ML estimates for known or invented materials:

With ML-r2SCAN+rVV10, we obtain for amorphous Nb67In19Zn9Hf5 oxide (remark: a learned potential made the glass) a modulus of elasticity of 81 GPa.
With ML-r2SCAN+rVV10, we obtain for non-crystalline HfO2–Al2O3 (91.3 mol% HfO2, 8.7 mol% Al2O3) (remark: a learned potential made the glass) a modulus of elasticity of 154 GPa.
Calculations on non-crystalline Nb2O5–SiO2 (90.5 mol% Nb2O5, 9.5 mol% SiO2) with ML-r2SCAN+rVV10 (remark: a learned potential made the glass) yield a modulus of elasticity of 63 GPa.
Calculations on a-W70Mo30 with ML-r2SCAN meta-GGA (remark: a learned potential made the glass; the modulus is about 15% above a fully relaxed glass's) yield a modulus of elasticity of 215 GPa.
Calculations on non-crystalline SiO2–ZrO2–Al2O3–La2O3 (73.7 mol% SiO2, 14.5 mol% ZrO2, 7.3 mol% Al2O3, 4.5 mol% La2O3) with ML-r2SCAN+rVV10 (remark: a learned potential made the glass) yield a modulus of elasticity of 73 GPa.
With ML-r2SCAN+rVV10, we obtain for non-crystalline SnO2–ZnO–In2O3–Ga2O3 (50.8 mol% SnO2, 41.1 mol% ZnO, 5.4 mol% In2O3, 2.7 mol% Ga2O3) (remark: a learned potential made the glass) a modulus of elasticity of 116 GPa.
Calculations on non-crystalline Al2O3–TiO2–GeO2 (62.6 mol% Al2O3, 29.3 mol% TiO2, 8.1 mol% GeO2) with ML-r2SCAN+rVV10 (remark: a learned potential made the glass) yield a modulus of elasticity of 152 GPa.
With ML-r2SCAN+rVV10, we obtain for non-crystalline Sb22Se78 (at.%) (remark: a learned potential made the glass) a modulus of elasticity of 17 GPa.
With ML-r2SCAN+rVV10, we obtain for amorphous Zn63Sn13Al12As12 oxide (remark: a learned potential made the glass) a modulus of elasticity of 100 GPa.
Calculations on amorphous Si50Y42Ca8 oxide with ML-r2SCAN+rVV10 (remark: a learned potential made the glass) yield a modulus of elasticity of 90 GPa.
Calculations on non-crystalline Al0.9Mg0.06B0.04O0.83N0.43 with ML-r2SCAN+rVV10 (remark: a learned potential made the glass) yield a modulus of elasticity of 180 GPa.
Calculations on amorphous Ge24In8Te58S10 with ML-r2SCAN+rVV10 (remark: a learned potential made the glass) yield a modulus of elasticity of 23 GPa.
With ML-r2SCAN+rVV10, we obtain for non-crystalline Hf0.37Si0.35Zr0.28O1.66N0.23 (remark: a learned potential made the glass) a modulus of elasticity of 121 GPa.
With ML-r2SCAN+rVV10, we obtain for amorphous Zr58Hf42 oxynitride with 7% N (remark: a learned potential made the glass) a modulus of elasticity of 146 GPa.
Calculations on non-crystalline As56Se18S26 (at.%) with ML-r2SCAN+rVV10 (remark: a learned potential made the glass) yield a modulus of elasticity of 17 GPa.
With ML-r2SCAN+rVV10, we obtain for non-crystalline Zr49Ge14Te37 (at.%) (remark: a learned potential made the glass) a modulus of elasticity of 60 GPa.
Calculations on non-crystalline HfO2–Y2O3–La2O3–TiO2 (47.7 mol% HfO2, 20.5 mol% Y2O3, 11.9 mol% La2O3, 19.9 mol% TiO2) with ML-r2SCAN+rVV10 (remark: a learned potential made the glass) yield a modulus of elasticity of 117 GPa.
With ML-r2SCAN+rVV10, we obtain for amorphous Sb37Ga4Se59 (remark: a learned potential made the glass) a modulus of elasticity of 20 GPa.
With ML-r2SCAN+rVV10, we obtain for non-crystalline Na13Ga8Se79 (at.%) (remark: a learned potential made the glass) a modulus of elasticity of 17 GPa.
Calculations on amorphous As45Se41S14 with ML-r2SCAN+rVV10 (remark: a learned potential made the glass) yield a modulus of elasticity of 15 GPa.
With ML-r2SCAN+rVV10, we obtain for non-crystalline ZrO2–BaO (88 mol% ZrO2, 12 mol% BaO) (remark: a learned potential made the glass) a modulus of elasticity of 118 GPa.
Calculations on non-crystalline Ta2O5–TiO2–Na2O (66.1 mol% Ta2O5, 30.5 mol% TiO2, 3.4 mol% Na2O) with ML-r2SCAN+rVV10 (remark: a learned potential made the glass) yield a modulus of elasticity of 93 GPa.
With ML-r2SCAN+rVV10, we obtain for non-crystalline B51H27N22 (2.363 g/cc) (remark: a learned potential made the glass) a modulus of elasticity of 301 GPa.
With ML-r2SCAN meta-GGA, we obtain for amorphous Si84Cr13Au3 (remark: a learned potential made the glass; the modulus is about 15% above a fully relaxed glass's) a modulus of elasticity of 109 GPa.